GdNbC₂ [No. 166] by ML-r2SCAN => volume 13.6 Å³ per atom
CaWSiO₆ [No. 149] by ML-r2SCAN => volume 11.8 Å³ per atom
Sr₁₂Sn₆Zr₅TiO₃₆ [No. 123] by ML-r2SCAN => volume 13.5 Å³ per atom
Mn5AuP [P4/mmm] by ML-r2SCAN => volume 14.6 Å³ per atom
W₄FeB₄ [No. 12] by ML-r2SCAN => volume 10.4 Å³ per atom
Mn₃Fe₃SnSb₂S₉ [No. 65] by ML-r2SCAN+rVV10 => volume 19.4 Å³ per atom
PbYLiCl₆ [No. 163] by ML-r2SCAN+rVV10 => volume 26.6 Å³ per atom
ZrTi₄C₅ [No. 166] by ML-r2SCAN => volume 10.7 Å³ per atom
Zr₁₄Al₁₉ [No. 63] by ML-r2SCAN => volume 18.9 Å³ per atom
Hf9Zn2B3Sb23Au2 [R3m] by ML-r2SCAN => volume 23.7 Å³ per atom
KAlAs₂O₇ [No. 14] by ML-r2SCAN => volume 13.5 Å³ per atom
Ca₁₆Mg₇ReBi₁₆ [No. 1] by ML-r2SCAN+rVV10 => volume 30.9 Å³ per atom